At the ML-r2SCAN, quasi-harmonic to first order level, Al₂Hf₂O₇ (space group No. 14) shows a mean linear thermal expansion coefficient at 300 K from r2SCAN of 2.0 10⁻⁶/K.